Compound & Functional & Remark & Elastic modulus (E) [GPa] \\
\hline
Co–Al–Mo metallic glass (88 at.% Co, 8 at.% Al and 4 at.% Mo) & ML-DFT (r2SCAN) & a learned potential made the glass; the modulus is about 15% above a fully relaxed glass's & 159 \\
a-Si-Mg-O-N (cation ratio Si:Mg = 54:46, N/(N+O) = 0.13) & ML-r2SCAN+rVV10 & a learned potential made the glass & 111 \\
a-SiZrLaO$_x$ (Si:Zr:La = 34:33:33) & ML-r2SCAN+rVV10 & a learned potential made the glass & 91 \\
amorphous Ta75Zn14In11 oxide & ML-r2SCAN+rVV10 & a learned potential made the glass & 95 \\